ML estimates for possibly hypothetical materials.

hexagonal Ba3ZnTiMoO9 (P63mc) | ML-r2SCAN | k²_max (thickness-shear mode) 0.9 %
monoclinic MgZn12As6Se4 (Cc) | ML-r2SCAN+rVV10 and r2SCAN | k²_max (thickness-shear mode) 0.2 %
tetragonal AgCa2PS4 (I-42m) | ML-r2SCAN | k²_max (thickness-shear mode) 15.1 %
orthorhombic B2P4O13 (C2221) | ML-r2SCAN | k²_max (thickness-shear mode) 0.4 %
Cd2ZnSe3 (Imm2) | ML-r2SCAN+rVV10 and r2SCAN | k²_max (thickness-shear mode) 1.4 %
tetragonal Ca8Zn4Cd3HgS16 (I-42m) | ML-r2SCAN | k²_max (thickness-shear mode) 7.5 %
trigonal BaLaAgSeS2 (P3c1) | ML-r2SCAN+rVV10 and r2SCAN | k²_max (thickness-shear mode) 1.5 %
monoclinic Li11ZrAs5 (Cm) | ML-r2SCAN+rVV10 and r2SCAN | k²_max (thickness-shear mode) 1.7 %
tetragonal Mg2MoO4 (P4122) | ML-r2SCAN+U and HSE06 | k²_max (thickness-shear mode) 0.0 %
hexagonal Mg4Sn4Se10S (P63mc) | ML-r2SCAN+rVV10 and r2SCAN | k²_max (thickness-shear mode) 0.3 %
tetragonal SrLaCrO4 (I4mm) | ML-r2SCAN+U and HSE06 | k²_max (thickness-shear mode) 1.7 %
trigonal Al3In2Ga11Sb12P4 (P3m1) | ML-r2SCAN | k²_max (thickness-shear mode) 0.5 %